Rough figures, taken from calculations and perturbed at random

Task: estimate the approximate HSE result for the Sc_Hf-Zr_Hf associate in monoclinic HfO2 (space group P21/c).
Answer: complex binding energy (positive means attraction) for (Sc_Hf–Zr_Hf)^{0} from Sc_Hf^{0} + Zr_Hf^{0} -0.38 eV

Task: estimate the approximate HSE result for the As_C-V_C associate in cubic diamond (C).
Answer: complex binding energy (positive means attraction) for neutral defects 9.45 eV

Q: What does approximate HSE give for the Ga_Ge-In_Ge associate in diamond-cubic Ge?
A: The complex binding energy (positive means attraction) for Fermi energy at the valence band edge is 0.32 eV.

Task: estimate the approximate HSE result for the Mg_Si-P_Si associate in β-Si3N4 (space group P63/m).
Answer: complex binding energy (positive means attraction) for (Mg_Si–P_Si)^{-1} from Mg_Si^{-2} + P_Si^{+1} 1.58 eV

Q: What does approximate HSE give for the F_O-N_O associate in theta-Al2O3?
A: The complex binding energy (positive means attraction) for Fermi energy at the conduction band edge is -0.33 eV.

Q: What does approximate HSE give for the Ge_Ga-H_i associate in beta-Ga2O3?
A: The (+2/0) defect level above the top of the valence band is 4.04 eV.

Task: estimate the approximate HSE result for the Mg_Ga-V_P associate in zinc-blende GaP (remark: v_P can rearrange into a lower defect).
Answer: complex binding energy (positive means attraction) for neutral defects 2.79 eV

Task: estimate the approximate HSE result for Hf on Al's site next to Sr on La's site in rhombohedral LaAlO3 (space group R-3c).
Answer: (+1/0) defect level above the top of the valence band -0.64 eV

Task: estimate the approximate HSE result for Re on W's site in 2H-WSe2 (space group P63/mmc) (remark: the donor level of Re_W is probably too deep).
Answer: (+1/0) defect level above the top of the valence band 0.45 eV

Task: estimate the approximate HSE result for Ge on Si's site next to interstitial C in diamond cubic Si (space group Fd-3m).
Answer: (+1/0) defect level above the top of the valence band 0.1 eV

Q: What does approximate HSE give for Cr migration by the interstitial mechanism in GaN (space group P63mc) (wurtzite, charge +3, unpaired electrons: 3)?
A: The (0 0 1) in-plane migration barrier is 1.94 eV.

Task: estimate the approximate HSE result for the Ca_Y-V_O associate in cubic Y2O3.
Answer: (+1/0) defect level above the top of the valence band 3.46 eV

Task: estimate the approximate HSE result for a boron substitutional on carbon complexed with a vanadium substitutional on silicon in 4H-SiC.
Answer: complex binding energy (positive means attraction) for (B_C–vanadium_Si)^{-2} from B_C^{-1} + vanadium_Si^{-1} -0.63 eV

Q: What does approximate HSE give for the Ag_Zn-V_Zn associate in wurtzite ZnO (space group P63mc)?
A: The (-2/-3) defect level above the top of the valence band is 2.27 eV.

Q: What does approximate HSE give for migration of the palladium interstitial in garnet Y3Al5O12 (space group Ia-3d) (2+ charge state)?
A: The migration energy (Em) for three-dimensional transport is 0.26 eV.

Q: What does approximate HSE give for the F_O-Nb_Ti associate in rutile TiO2 (space group P42/mnm) (remark: sensitive to the host's soft mode)?
A: The complex binding energy (positive means attraction) for (F_O–Nb_Ti)^{0} from F_O^{0} + Nb_Ti^{0} is -0.38 eV.

Task: estimate the approximate HSE result for Li on Mg's site next to a vacancy of O in MgO (space group Fm-3m).
Answer: complex binding energy (positive means attraction) for neutral defects 4.2 eV

Q: What does approximate HSE give for vacancy-assisted diffusion of substitutional silicon on aluminum sites in zinc-blende AlAs (space group F-43m) (2- charge state)?
A: The migration energy (Em) for three-dimensional transport is 2.57 eV.

Task: estimate the approximate HSE result for the Si_Al-Ti_Al associate in 2H-AlN.
Answer: complex binding energy (positive means attraction) for Fermi energy at mid-gap -0.51 eV

Q: What does approximate r²SCAN give for migration of the ruthenium interstitial in zinc-blende CdTe (space group F-43m) (neutral charge state, unpaired electrons: 2) (remark: The search reached its limit of time before it had tried every likely hop, so a lower path is likelier than usual)?
A: The migration energy (Em) for three-dimensional transport is 0.53 eV.

Task: estimate the approximate HSE result for the B_Be-Li_Be associate in wurtzite BeO (remark: some electrons of B_Be–Li_Be(-4) may be the host's own; B_Be–Li_Be(-4) may not be converged).
Answer: complex binding energy (positive means attraction) for (B_Be–Li_Be)^{-4} from B_Be^{-3} + Li_Be^{-1} -1.56 eV

Task: estimate the approximate HSE result for the O_As-O_As associate in ZB GaAs (remark: the host may rearrange around O_As–O_As(0)).
Answer: (+2/0) defect level below the bottom of the conduction band 0.97 eV

Q: What does approximate r²SCAN give for migration of the zirconium interstitial in orthorhombic Si2N2O (space group Cmc21) (2+ charge state, unpaired electrons: 2)?
A: The migration energy barrier along the [0 0 1] direction is 1.39 eV.

Q: What does approximate HSE give for the Si_In-Zn_In associate in bixbyite In2O3 (remark: the host may rearrange around Si_In–Zn_In(+2); the host may rearrange around Zn_In(+1))?
A: The complex binding energy (positive means attraction) for (Si_In–Zn_In)^{+2} from Si_In^{+1} + Zn_In^{+1} is 0.19 eV.